Surrogate-model predictions for materials that may not exist

Tl$_{6}$Cs$_{6}$Te$_{2}$H$_{14}$S (P2$_{1}$, no. 4)
functional: ML-r2SCAN+rVV10
predicted band gap: 1.57 eV

amorphous SiO$_{2}$/HfO$_{2}$ stack with an oxide layer whose cations are 75% holmium and 25% tantalum
functional: ML-r2SCAN
remark: a learned potential made the glass; this method failed a lab check; the HfO2 is largely crystalline
threshold shift: -0.235 V

ordered Ba$_{0.75}$Sr$_{0.25}$Te$_{0.5}$S$_{0.5}$ (Ama2, no. 40), at 300 K
functional: ML-r2SCAN+rVV10
isotopically pure lattice thermal conductivity: 2.38 W/(m K)

potassium sulphamate (100) surface (Pbcm, no. 57), from the bulk band edges
functional: ML-r2SCAN
ionization potential: 6.72 eV

Mn$_{22}$SrPoTe$_{3}$O$_{45}$ (R3m, no. 160)
functional: ML-r2SCAN
mean electron mass: 3.2 electron masses

NbS$_{2}$ contact to ML SnS
functional: ML-r2SCAN+rVV10 with HSE06 band edges
remark: this method failed a lab check
electron barrier: 1.88 eV

hexagonal Co(0001)/Y$_{2}$O$_{3}$(110) interface
functional: ML-r2SCAN+rVV10 with HSE06 band edges
remark: this method failed a lab check
electron barrier: 2.04 eV

amorphous InGaSnTeO$_{x}$ (In:Ga:Sn:Te = 43:29:18:10)
functional: ML-r2SCAN+rVV10
remark: a learned potential made the glass
density: 6.26 g/cm³

La$_{2}$Ba$_{2}$Si$_{4}$O$_{13}$ (P$\bar{1}$, no. 2)
functional: ML-r2SCAN
shear modulus: 39.3 GPa

CrSi$_{3}$–amorphous Al$_{2}$O$_{3}$ interface
functional: ML-r2SCAN
remark: a learned potential made the glass; this method failed a lab check
effective work function: 4.18 eV

crystalline Cu$_{3}$Pd–amorphous ZrO$_{2}$ interface
functional: ML-r2SCAN
remark: a learned potential made the glass; this method failed a lab check
effective work function: 4.48 eV

amorphous Co85Ba15
functional: ML-r2SCAN
remark: a learned potential made the glass
density: 7.13 g/cm³

Y$_{2}$CdS$_{4}$ (Pnma, no. 62), zirconium-for-yttrium substitution (Zr$_{\mathrm{Y}}$), in the growth that favours it most
functional: ML-r2SCAN with HSE06 band edges
remark: further charges may be stable
formation energy with Fermi level in mid gap: -0.17 eV

YLaSi (I4/mmm, no. 139)
functional: ML-r2SCAN
resistivity at 300 K: 108 μΩ cm

Ga$_{6}$Mg$_{4}$HfO$_{15}$ (I$\bar{4}$, no. 82), hafnium on the gallium site (Hf$_{\mathrm{Ga}}$)
functional: ML-r2SCAN with HSE06 band edges
remark: further charges may be stable
transition level above valence band (+1/0): 4.87 eV

CdAg$_{2}$SiTeSe$_{3}$ (010) surface (Cm, no. 8)
functional: an ML model of the study of adsorption in HSE06 (starting from r2SCAN+rVV10's structures)
adsorption energy of CO by HSE06: -0.33 eV